Surrogate-model predictions

{"compound": "HfO2", "space_group": "Pca21", "system": "Si on Hf's site next to interstitial Ni", "method": "surrogate HSE06", "remark": "shallow levels aren't counted", "E_CBM - E(+2/+1) [eV]": 3.66}
{"compound": "monoclinic ZrO2", "space_group": "P21/c", "system": "Cu on Zr's site next to interstitial vanadium (V, which isn't a vacancy)", "method": "surrogate HSE06", "pairing energy for (Cu(Zr)-vanadium(i))[+1] from Cu(Zr)[-2] + vanadium(i)[+3] (energy released on pairing) [eV]": 2.69}
{"compound": "SiC", "space_group": "F-43m", "system": "vanadium migration by the vacancy mechanism, 3C, on Si's site, paired with a vacancy of Si, charge -1", "method": "ML-predicted r2SCAN", "migration barrier [eV]": 4.47}
{"compound": "c-In2O3", "system": "Li(In)-O(i) complex", "method": "ML-estimated HSE06", "pairing energy for (Li(In)-O(i))[-2] from Li(In)[-2] + O(i)[0] (energy released on pairing) [eV]": 0.65}
{"compound": "diamond (C)", "system": "N(C)-N(i) complex", "method": "ML-predicted HSE06", "pairing energy for Fermi energy at the valence band edge (energy released on pairing) [eV]": 0.46}
{"compound": "AlAs (aluminum arsenide)", "system": "molybdenum diffusing interstitially, triply positive", "method": "estimated r2SCAN", "migration barrier [eV]": 1.82}
{"compound": "CaF2", "space_group": "Fm-3m", "system": "In on Ca's site next to Y on Ca's site", "method": "ML-predicted HSE06", "pairing energy for (In(Ca)-Y(Ca))[0] from In(Ca)[-1] + Y(Ca)[+1] (energy released on pairing) [eV]": 0.72}
{"compound": "Si", "system": "Cl(i)-Fe(i) complex", "method": "estimated HSE06", "remark": "shallow levels aren't counted", "E(+1/0) - E_VBM [eV]": 0.98}
{"compound": "2H-MoS2", "space_group": "P6_3/mmc", "system": "Be(Mo)-Mn(i) complex", "method": "ML-predicted HSE06", "pairing energy for (Be(Mo)-Mn(i))[-1] from Be(Mo)[-2] + Mn(i)[+1] (energy released on pairing) [eV]": 2.92}
{"compound": "theta-Al2O3", "system": "S(O)-F(i) complex", "method": "surrogate HSE06", "pairing energy for (S(O)-F(i))[+4] from S(O)[+3] + F(i)[+1] (energy released on pairing) [eV]": 2.43}
{"compound": "α-quartz GeO2", "space_group": "P3_121", "system": "vacancy-assisted diffusion of substitutional carbon on oxygen sites, doubly positive", "method": "ML-r2SCAN", "migration barrier [eV]": 2.82}
{"compound": "AlN (aluminum nitride)", "system": "Mo(Al)-O(i) complex", "method": "ML-predicted HSE06", "pairing energy for (Mo(Al)-O(i))[-2] from Mo(Al)[0] + O(i)[-2] (energy released on pairing) [eV]": 0.9}
{"compound": "low quartz (SiO2)", "system": "B(Si)-O(i) complex", "method": "surrogate HSE06", "pairing energy for (B(Si)-O(i))[-1] from B(Si)[-1] + O(i)[0] (energy released on pairing) [eV]": 0.64}
{"compound": "GaN (gallium nitride)", "system": "Cu(i)-Ni(i) complex", "method": "surrogate HSE06", "remark": "shallow levels aren't counted", "E(+2/+1) - E_VBM [eV]": 1.28}
{"compound": "Mo", "system": "vacancy-assisted diffusion of substitutional indium on molybdenum sites", "method": "ML-estimated r2SCAN", "migration barrier [eV]": 1.7}
{"compound": "hexagonal La2O3", "space_group": "P-3m1", "system": "Zr(La)-H(i) complex", "method": "ML-estimated HSE06", "pairing energy for (Zr(La)-H(i))[-2] from Zr(La)[-1] + H(i)[-1] (energy released on pairing) [eV]": 0.03}